Learned estimates of DFT results for materials that may not exist.

At the ML model of the study of a defect (r2SCAN, against HSE06's band edges) level, interstitial Mn in SrLaFe3O7 (Cmm2) (remark: further charges may be stable) shows an energy of formation of the defect with the Fermi energy at the gap centre, in the growth limit that favours it of 1.6 eV.
According to ML-r2SCAN+rVV10 with HSE06 band edges, Sm on Na's site in KNaTe (P4/nmm) (in the growth that favours it most) (remark: further charges may be stable) has a formation energy for E_F in the middle of the band gap of 0.0 eV.
According to ML-r2SCAN with HSE06 band edges, an oxygen-site vacancy (V_O) in BaSi(PO₄)₂ (#12) (Δμ at the growth limit of lowest defect ΔH_f) (remark: further charges may be stable) has a formation energy for E_F in the middle of the band gap of 1.5 eV.
At the ML-r2SCAN with HSE06 band edges level, oxygen on the zinc site (O_Zn) in Zn₃SeO₂ (#9) (Δμ at the growth limit of lowest defect ΔH_f) (remark: further charges may be stable) shows a formation energy for E_F in the middle of the band gap of 4.0 eV.
According to ML-r2SCAN with HSE06 band edges, silicon on the titanium site (Si_Ti) in ZnTiSiO₅ (#9) (Δμ at the growth limit of lowest defect ΔH_f) (remark: further charges may be stable) has a formation energy for E_F in the middle of the band gap of 0.6 eV.
At the ML model of the study of a defect (r2SCAN, against HSE06's band edges) level, Ni on Hg's site in HgZnSe2 (P4122) (remark: further charges may be stable) shows an energy of formation of the defect with the Fermi energy at the gap centre, in the growth limit that favours it of 0.5 eV.
At the ML-r2SCAN with HSE06 band edges level, In vacancy in PtIn6Ge2O9 (Fm-3m) (in the growth that favours it most) (remark: further charges may be stable) shows a formation energy for E_F in the middle of the band gap of 2.7 eV.
At the ML-r2SCAN with HSE06 band edges level, Mg on Li's site in LiAgZnSiO4 (I-4) (in the growth that favours it most) (remark: further charges may be stable) shows a formation energy for E_F in the middle of the band gap of 0.8 eV.
According to ML-r2SCAN with HSE06 band edges, a nitrogen-site vacancy (V_N) in Ca₁₅Cu₃P₂Pt₂N₃ (#74) (Δμ at the growth limit of lowest defect ΔH_f) (remark: further charges may be stable) has a formation energy for E_F in the middle of the band gap of 0.4 eV.
According to ML-r2SCAN+rVV10 with HSE06 band edges, mercury substituting for aluminum (Hg_Al) in ordered AgAlTe₀.₅Se₁.₅ (#5) (Δμ at the growth limit of lowest defect ΔH_f) (remark: further charges may be stable) has a formation energy for E_F in the middle of the band gap of 0.6 eV.
At the ML-r2SCAN with HSE06 band edges level, zinc substituting for germanium (Zn_Ge) in K₂Al₂GePbO₈ (#2) (Δμ at the growth limit of lowest defect ΔH_f) (remark: further charges may be stable) shows a formation energy for E_F in the middle of the band gap of 2.9 eV.
At the ML-r2SCAN with HSE06 band edges level, a zinc-site vacancy (V_Zn) in ZnTeAs₂ (#122) (Δμ at the growth limit of lowest defect ΔH_f) (remark: further charges may be stable) shows a formation energy for E_F in the middle of the band gap of 0.5 eV.